Approximate values: calculated results with some random noise added.

Checked the approximate r²SCAN+rVV10 with HSE06 band edges valence offset (film less substrate) for trigonal Si₃N₄ (101̄0)/monoclinic Ga₂O₃ (100) and got about 1.72 eV.
Our approximate r²SCAN+rVV10 with HSE06 band edges estimate of the valence offset (film less substrate) for TiO₂ (101) [I4₁/amd]/benitoite-type BaTiSi₃O₉ (112̄0) is about 0.5 eV.
The short answer is that the approximate r²SCAN+rVV10 with HSE06 band edges valence offset (film less substrate) for monoclinic Mg₃P₂O₈ (011)/orthorhombic GeS (001) is -3.80 eV.
At the approximate r²SCAN+rVV10 with HSE06 band edges level, the valence offset (film less substrate) for I4/mmm SrO2(001) on P4/nmm NdSF(001) (remark: 4f levels left out) is 0.42 eV.
